Please note that all values here are machine-learned estimates of the indicated method's results, not actual calculations or measurements. Some random noise has been added.

If you need the association energy (isolated defects minus complex) for neutral defects for the N-Mn pair (N<sub>i</sub>–Mn<sub>Ge</sub>) in rutile GeO<sub>2</sub>, ML-hybrid DFT (HSE06) gives about 1.8 eV.
For the fluorine interstitial at the a-SiO2/Ge(001) interface (remark: an idealized interface; a learned potential made the glass), ML-DFT (r2SCAN) gives the segregation energy (energy change on moving the dopant from inside the semiconductor to its most stable interface site) as -1.92 eV.
The ML-DFT (r2SCAN) result for the bulk-to-interface segregation energy of a single magnesium atom replacing Si at the IrSi/SiGe(001) interface (remark: an idealized interface) is about -2.1 eV.
Evaluating the E_b for neutral defects (positive means attraction) for the Sb_As-Sb_B complex in zinc blende boron arsenide with ML-hybrid DFT (HSE06) gives about 0.5 eV.
Method: ML-hybrid DFT (HSE06); property: association energy for neutral pair from neutral constituents (positive = bound); structure: the complex formed by a Hf-on-La substitution and the O vacancy in hexagonal La₂O₃ (#164); value: 0.7 eV.
Based on ML-hybrid DFT (HSE06), the binding energy (positive if they attract) (between neutral defects) for Cl on Si's site next to interstitial Nb in diamond cubic Si (Fd-3m) is estimated at about 2.0 eV.
Density functional theory with ML-hybrid DFT (HSE06) puts the binding energy Eb for neutral pair from neutral constituents (positive means attraction) for the Ga–Re complex (Ga_Si–Re_Ge) in zinc-blende GeSi (ordered alloy structure) at -0.2 eV.
Next is the Cu(111)/Ta-terminated Ta2N(0001) interface with fluorine impurities at 2.8e14 cm⁻² (remark: this method has passed no lab check, and failed one on pairs that react), where ML-r²SCAN+rVV10 puts the interfacial work of separation (both surfaces relaxed, impurity retained by the one that binds it more strongly) at about 3.0 J m-2.
Our ML-hybrid DFT (HSE06) estimate of the binding energy for neutral defects (positive if bound) for S on Se's site next to interstitial C in 2H-WSe2 (P63/mmc) is about 0.1 eV.
Question: For a defect pair of a vanadium dopant on a Ga site and a H dopant on an As site in zinc-blende GaAs, what is the binding energy (positive if they attract) (between neutral defects) in ML-hybrid DFT (HSE06)? Answer: 1.68 eV.
Method: ML-hybrid DFT (HSE06); property: binding energy; structure: the carbon-on-Mo substitution and selenium substituting for Mo in adjacent positions in the ML MoTe2 lattice (remark: all defects neutral); value: 0.6 eV.
If you need the segregation energy (dopant energy at the best interface site minus that inside the semiconductor) for a single boron interstitial at the interface between NiSi2 (fluorite type) and Si(110) (remark: an idealized interface), ML-DFT (r2SCAN) gives about -1.7 eV.
Note that the ML-hybrid DFT (HSE06) Eb for neutral defects (isolated defects minus complex) for a defect pair of the Mn interstitial and O-site S in wurtzite ZnO (No. 186) is about 0.3 eV.
Q: What is the ML-DFT (r2SCAN) relaxed work of separation (impurity left on the energetically preferred surface) for TiC(110) covered first with 3.8 atoms of sulfur per square nanometre and then with W(110) (remark: not checked against measurements)? A: 2.6 J m-2.
The ML-hybrid DFT (HSE06) complex binding energy (isolated defects minus complex) for neutral pair from neutral constituents for Mo on Hf's site next to interstitial Mn in HfO2 (Pca21) is 5.8 eV.
